Rough figures, taken from calculations and perturbed at random

According to approximate HSE06, the complex formed by a H interstitial and a N interstitial in monoclinic HfO2 (remark: H_i–N_i can rearrange into a lower defect; N_i can rearrange into a lower defect) has a binding energy (positive if they attract) (H_i(+1) + N_i(+3) → H_i–N_i(+4)) of -0.72 eV. At the approximate HSE06 level, Ge on Si's site next to interstitial Si in diamond cubic Si (Fd-3m) shows a binding energy (positive if they attract) (Ge_Si(0) + Si_i(0) → Ge_Si–Si_i(0)) of 0.27 eV.